# Values estimated by a neural network (not calculations)

We ran ML-hybrid DFT (HSE06) on In(CN2)F [Cmmm] and found that its estimated band gap with spin-orbit coupling is 3.33 eV.